Ba6Sm2Be3O12 (space group I4mm), N on O's site; ML-r²SCAN with HSE06 band edges (remark: further charges may be stable; 4f levels left out); (+/0) charge transition level above the VBM: 1.1 eV
Hg3BeSe4 (space group I-42m), Mg_Hg defect; ML-HSE06 (remark: further charges may be stable); (+/0) charge transition level above the VBM: 0.0 eV
BiScS3 (space group P21/m), Cl on S's site; ML-HSE06 (remark: further charges may be stable); (+/0) charge transition level above the VBM: 1.8 eV
H2Pa4O11 (space group C2/m), F_O defect; ML-r²SCAN with HSE06 band edges (remark: further charges may be stable); (+/0) charge transition level above the VBM: 3.7 eV
AgBiF5 (space group C2/c), Ba_Ag defect; ML-r²SCAN with HSE06 band edges (remark: further charges may be stable); (+/0) charge transition level above the VBM: 1.7 eV
BaZrS3 (space group Pnma), Te on S's site; ML-r²SCAN+rVV10 with HSE06 band edges (remark: further charges may be stable); (+/0) charge transition level above the VBM: 0.6 eV
Li3Cu3As2S8 (space group P-4), O_As defect; ML-HSE06 (remark: further charges may be stable); (+/0) charge transition level above the VBM: 0.5 eV
TlAuBr2Cl2 (space group C2/c), Cl_i defect; ML-r²SCAN+rVV10 with HSE06 band edges (remark: further charges may be stable); (+/0) charge transition level above the VBM: 1.0 eV